# Estimates from a network trained on simulations for materials that may not exist

ML-r²SCAN+rVV10 shifted to the HSE06 gap run on C30H36Te4 (space group #2) finished: birefringence value (Δn) at λ = 589 nm = 0.64
ML-DFT-r2SCAN run on Mg6ZrTi2O12 (space group P-3c1) finished: mean atomic volume = 10.6 Å³/atom
ML-r²SCAN+U run on BaGeO2 (space group #1) finished: Debye temperature from the mean phonon frequency = 486 K
ML-r²SCAN shifted to the HSE06 gap run on Rb2Ga2Se(BSe3)2 (space group #14) finished: birefringence value (Δn) at λ = 589 nm = 0.174
ML-DFT-r2SCAN run on Sc2Zn3Ru (space group #194) finished: CIELAB lightness = 80.2
ML-DFT-r2SCAN run on CaPt6B3 (space group Cm) finished: VLT (10 nm film) = 24.1 %
ML-DFT-r2SCAN run on Mg18CuSn9Ge2Pt3 (space group Fmmm) finished: CIELAB lightness = 80.9
ML-DD-r²SCANH with spin-orbit coupling run on Ca4Y2Hf5Ge3O23 (space group P2/m) finished: DD-r2SCANH minimum direct gap minus fundamental gap = 0.008 eV
ML-DFT-r2SCAN run on Zn8Se7O (space group #216), neutral O vacancy defect (Vac_O), O-rich finished: defect formation energy (no ionic relaxation) = 4.46 eV
ML-r²SCAN + SOC run on BaMg2V2O8 (space group #142) finished: energy separation of the spin-split conduction bands = 0.0 meV
ML-DFT-r2SCAN run on Mg4Pt2ZnGe (space group #187) finished: R_min at the reflectivity dip = 48.6 %
ML-r²SCAN+rVV10 run on Ba3SrIn3Sb5 (space group #8) finished: elastic stiffness constant C66 = 18.0 GPa
ML-DFT-r2SCAN run on Y3ThC4 (space group #65), neutral C vacancy defect (Vac_C) finished: vacancy-induced Δμ_tot = 0.002 Bohr magnetons
ML-DFT-r2SCAN run on La2Rh4AgSi3 (space group #115) finished: interband contribution to ε_2 at 0.75 eV = 45.5
ML-DFT-r2SCAN run on Cs4Ni3Br5F5 (space group #6) finished: VB1–VB2 splitting = 0.020 eV
ML-r²SCAN+rVV10 run on amorphous Nb at 2.554 g/cm³ (remark: a learned potential made the glass) finished: average bond distance = 2.534 Å
ML-r²SCAN+rVV10 run on BaAgN (space group P42/mmc) finished: net spin moment = 0.000 μB per atom
ML-DFT-r2SCAN run on GaVGe (space group F-43m) finished: transverse contraction ratio = 0.286
ML-r²SCAN+rVV10 with HSE06 band edges run on CdZnSe2 (space group #115), Li-on-Cd substitution (Li_Cd) (remark: further charges may be stable) finished: E_c − ε(0/-) = 1.78 eV
ML-DFT-r2SCAN run on Na2InGaO4 (space group #82) finished: effective mass of holes in the a–b plane = 4.4 mₑ
ML-r²SCAN with HSE06 band edges run on silver aluminate (space group #194), N-on-O substitution (N_O) (remark: further charges may be stable) finished: E_c − ε(0/-) = 1.69 eV
ML-r²SCAN+U run on MnTi2O5 (space group #78), T = 300 K finished: LTC along the c-axis = 5.4 W/m·K
ML-r²SCAN+rVV10 run on Ca2Cd3Bi2Pd3 (space group #12) finished: wavelength of the reflectance dip = 476 nm
ML-DFT-r2SCAN run on Ga4Fe3Hg9Ge4S8 (space group #157) finished: solar absorptance at zero transmittance = 55.4 %